By comparison, the ML-estimated band gap of Al$_6$Se$_7$ is 3.7 eV.